At the ML-r²SCAN+U+rVV10 level, MoFeS3O7 (space group Pmmn) shows a lead of parallel spins over the best other order of -16 meV per magnetic atom.

At the ML-r²SCAN+rVV10 level, InAgSe2 (space group Cm) shows an interband ε2 (0.75 eV) of 1.61.